Rough figures, taken from calculations and perturbed at random.

Density functional theory with approximate r²SCAN puts the shift of the band offsets (In0.25Ga0.75N less GaN) for Al replacing Ga or In at the interface of In0.25Ga0.75N grown on GaN(0001) (impurity sheet density 2.85×10¹⁴ cm⁻²) at about 0.05 eV.
For Pb incorporated on Ge or Si sites at the boundary between the Ge layer and the underlying Si(110) (impurity sheet density 1.59×10¹⁴ cm⁻²), the approximate r²SCAN shift of the band offsets (Ge less Si) is about 0.0 eV.
For the shift of the band offsets (Ge less Si0.25Ge0.75) for substitutional Pb on Ge or Si sites at the Ge/Si0.25Ge0.75(001) interface (impurity sheet density 0.79×10¹⁴ cm⁻²) (remark: the alloy is an ordered stand-in), the approximate r²SCAN value is about -0.01 eV.
For a system consisting of O_i at the Ge/Si(110) heterointerface (impurity sheet density 0.8×10¹⁴ cm⁻²), the approximate r²SCAN shift of the band offsets (Ge less Si) is about 0.02 eV.
The table lists the approximate r²SCAN shift of the band offsets (Si less Si0.75Ge0.25) for C in place of Ge or Si at the interface of Si on Si0.75Ge0.25(001) (0.41×10¹⁴ per cm²) (remark: the alloy is an ordered stand-in) as 0.01 eV.
